Learned estimates of DFT results for known or invented materials:

[ML-r2SCAN meta-GGA] trigonal AlBe₄Cr (P3̄m1): modulus of rigidity (G) = 129 GPa
[ML-r²SCAN+rVV10] tetragonal S₁₄H₁₇ClN₂ (I422): estimated energy band gap = 3.1 eV
[ML-r2SCAN meta-GGA] amorphous Ge₀.₇₆Al₀.₂₄O₀.₉₈N₀.₆ (remark: a learned potential made the glass): estimated band gap Eg including band-tail states = 2.7 eV
[an ML model of a dielectric-dependent hybrid+SOC] BaTiO₃/PbHfO₃ on a (001) BiInO₃ substrate (remark: this method failed a lab check): VBO (first layer relative to the second layer) = -0.4 eV
[ML-r²SCAN+rVV10 with HSE06 band edges] HfTe₂ contact to 1L-PbI₂ (remark: this method failed a lab check): ΦBn = 0.6 eV
[ML-r²SCAN with HSE06's shift] amorphous Zr₀.₈₈Hf₀.₁₂O₁.₄₈N₀.₃₅ (remark: a learned potential made the glass; this method failed a lab check): estimated band gap energy by the Tauc method = 3.7 eV
[ML-r²SCAN+rVV10] PbO(001)–Au(001) interface (remark: this method failed a lab check): work of separation W_sep = 0.8 J m⁻²
[ML-r2SCAN meta-GGA] monoclinic KRbCs₂F₄ (P2/m): me* = 0.5 m_e
[ML-r²SCAN, quasi-harmonic to first order] monoclinic Mn₁₃Li₁₁O₃₂ (C2/m): αV/3 at room temperature (r2SCAN) = 11 10⁻⁶/K
[ML-r²SCAN with HSE06 band edges] monoclinic Zn₃SeS₂ (Cc), Al_Zn defect (remark: further charges may be stable): (+1/0) thermodynamic transition level above the valence band edge = 3.0 eV
[ML-r2SCAN meta-GGA] MgEr–AlN(0001) interface: interfacial energy per unit area (γ_int) = 1.0 J m⁻²
[ML-r²SCAN+rVV10] triclinic GaSi₄PAu₃S₃N₄ (P1̄): bulk modulus B = 53 GPa
[ML-r²SCAN+rVV10 with HSE06 band edges] Hf(0001) contact to 1L-arsenene (remark: this method failed a lab check): ΦBn = 1.1 eV
[ML-r²SCAN+U] monoclinic ScMnBe₂O₅ (P2₁), at T = 300 K: monoisotopic lattice thermal conductivity = 8 W/(m K)
[ML-HSE06, on the structure from r²SCAN] AgAu3Sc4O8 (P2/m): HSE06 electronic dielectric constant = 5.4
[ML-r2SCAN meta-GGA] orthorhombic AcBaLiO₃ (Cmcm): estimated energy band gap = 3.2 eV